cubic Hg7As (Fm-3m) / ML-r2SCAN / plasma energy 5.5 eV